Estimated by a model fitted to DFT

| Compound | Space group | System | Method | Remark | Result |
|---|---|---|---|---|---|
| HfZrO4 | Pc | La atom occupying a Hf site beside Ga in place of one Hf atom, an ordered alloy | ML-predicted HSE06 | shallow levels aren't counted | thermodynamic charge transition level (+2/+1) from the valence band 0.45 eV |
| cubic Sc2O3 | Ia-3 | Ti_Sc-F_i complex | ML-estimated HSE06 | shallow levels aren't counted | thermodynamic -1/-2 level above the valence band 5.19 eV |
| bixbyite Y2O3 | - | Ge_Y-W_Y complex | estimated HSE06 | shallow levels aren't counted | transition level above valence band (+2/0) 3.39 eV |
| c-In2O3 | - | V_In-C_i pair | ML-predicted HSE06 | shallow levels aren't counted | ε(+3/+2) referenced to the valence band edge 1.12 eV |